Rough figures, taken from calculations and perturbed at random.

For Si0.84375Ge0.125Sn0.03125/Si, (001) orientation, at the in-plane lattice constant of Si, the valence band offset Ev(Si0.84375Ge0.125Sn0.03125) − Ev(Si) expected from approximate HSE06 with spin–orbit coupling is about 0.38 eV.
Approximate HSE06 with spin–orbit coupling puts the valence band offset Ev(In0.3125Al0.6875N) − Ev(Al0.625Ga0.375N) for In0.3125Al0.6875N/Al0.625Ga0.375N on GaN(0001) (remark: this method failed a lab check: barrier for holes) at 0.23 eV.
The valence band offset Ev(Al0.3125Ga0.6875N) − Ev(Al0.875Ga0.125N) obtained with approximate HSE06 with spin–orbit coupling for Al0.3125Ga0.6875N/Al0.875Ga0.125N on GaN(0001) (remark: this method failed a lab check: barrier for holes) is about 0.24 eV.
Entry for InP/CdMgS (Cd fraction 0.625), (110) orientation, at the in-plane lattice constant of InP: approximate HSE06 with spin–orbit coupling valence band offset Ev(InP) − Ev(Cd0.625Mg0.375S) = 1.3 eV.
